Machine-learning estimates, not calculations

{"compound": "zincblende ZnS", "system": "Ga–Cl complex (Ga_Zn–Cl_S)", "method": "ML-HSE06", "binding energy (positive if they attract) (between neutral defects) [eV]": 1.4}
{"compound": "cubic AlAs", "system": "Mn–F complex (Mn_i–F_As)", "method": "surrogate HSE06", "binding energy (positive if they attract) (F_As(0) + Mn_i(+1) → F_As–Mn_i(+1)) [eV]": 1.14}
{"compound": "cubic Sc2O3", "space_group": "Ia-3", "system": "Ge on Sc's site next to interstitial Cl", "method": "ML-estimated HSE06", "binding energy (positive if they attract) (Ge_Sc(-1) + Cl_i(-1) → Ge_Sc–Cl_i(-2)) [eV]": 0.54}
{"compound": "3C-SiC", "space_group": "F-43m", "system": "vacancy–Au complex (V_Si–Au_Si)", "method": "ML-HSE06", "binding energy (positive if they attract) (Au_Si(+1) + v_Si(0) → Au_Si–v_Si(+1)) [eV]": 1.05}
{"compound": "anatase TiO2", "space_group": "I41/amd", "system": "Na–Li complex (Na_i–Li_i)", "method": "ML-predicted HSE06", "binding energy (positive if they attract) (Li_i(+1) + Na_i(+1) → Li_i–Na_i(+2)) [eV]": -0.02}
{"compound": "quartz-type GeO2", "system": "F–Ti complex (F_i–Ti_Ge)", "method": "ML-HSE06", "binding energy (positive if they attract) (Ti_Ge(0) + F_i(0) → Ti_Ge–F_i(0)) [eV]": 0.46}
{"compound": "ferroelectric orthorhombic HfO2", "system": "S–I complex (S_O–I_O)", "method": "estimated HSE06", "binding energy (positive if they attract) (I_O(+1) + S_O(0) → I_O–S_O(+1)) [eV]": 0.51}
{"compound": "monoclinic Ga2O3", "system": "Ga–Cu complex (Ga_i–Cu_Ga)", "method": "ML-estimated HSE06", "binding energy (positive if they attract) (Cu_Ga(0) + Ga_i(+3) → Cu_Ga–Ga_i(+3)) [eV]": 1.01}
{"compound": "ZrSiO4", "space_group": "I41/amd", "system": "vacancy–Zn complex (V_O–Zn_Zr)", "method": "ML-predicted HSE06", "binding energy (positive if they attract) (Fermi level at the valence band's top) [eV]": 0.83}
{"compound": "zinc-blende SiGe", "space_group": "F-43m", "system": "interstitial Be next to interstitial N, an ordered alloy", "method": "ML-estimated HSE06", "binding energy (positive if they attract) (Be_i(0) + N_i(-1) → Be_i–N_i(-1)) [eV]": 1.03}
{"compound": "beta-Si3N4", "system": "O–Li complex (O_i–Li_Si)", "method": "surrogate HSE06", "binding energy (positive if they attract) (between neutral defects) [eV]": 1.85}
{"compound": "HfZrO4", "space_group": "Pc", "system": "Ge–Al complex (Ge_Zr–Al_Zr), an ordered alloy", "method": "ML-predicted HSE06", "binding energy (positive if they attract) (Al_Zr(0) + Ge_Zr(0) → Al_Zr–Ge_Zr(0)) [eV]": 0.4}